Estimates for ideal, clean interfaces

ML-r2SCAN+rVV10 predicts that LuIr₂(110) grown on MgB₂(101̄1) has an ideal work of separation (W_sep) of 3.67 J/m². ML-r2SCAN+rVV10 predicts that cubic La(111) grown on Ir(110) has an ideal work of separation (W_sep) of 4.96 J/m².